## PbSn0.5Ti0.5O3/BaHf0.75Ti0.25O3, (001) orientation, at the in-plane lattice constant of NdScO3
an ML model of a dielectric-dependent hybrid+SOC results
remark: this method failed a lab check
electron barrier from the first layer into the second: 0.35 eV

## RhTi4Te10 [P31m]
ML-r2SCAN+rVV10 results
formation energy: -0.71 eV per atom

## TiAg7 [Fm-3m], neutral Ag monovacancy (VAg), at the Ag-rich extreme
ML-r²SCAN results
formation energy: 0.77 eV

## Zn4CrFeN4O18 [P1]
ML-r2SCAN+U results
electron effective mass: 30 electron masses

## ZnO(0001) contacted by Sc2Pt
ML-r²SCAN results
interface energy: -5.53 J/m²

## CaCu6Ge2 [Cmmm], (110) surface
ML-r²SCAN results
work function: 3.62 eV

## PbP2O6 [P21/c], (201) surface, from the bulk band edges
ML-r²SCAN results
ionization energy: 8.14 eV

## Cd(0001) on Sr-ended SrHfO3(010) (orthorhombic perovskite structure)
ML-r2SCAN+rVV10 results
remark: this method failed a lab check
work of separation: 0.66 J/m²

## Sr4Gd4NiPt3 [Pnma]
ML-r²SCAN results
bulk modulus: 40.8 GPa

## Mo3Ta/a-Al2O3 stack
ML-r²SCAN results
remark: a learned potential made the glass; this method failed a lab check
effective work function: 3.95 eV

## a-Ga0.7Si0.3ON0.43/GaN
ML-r2SCAN with hybrid band edges results
remark: a learned potential made the glass; this method failed a lab check
electron barrier: 1.05 eV

## Ti2TaNb2O7(PO4)3 [P1], (11-1) surface, from the bulk band edges
ML-r²SCAN results
ionization energy: 8.81 eV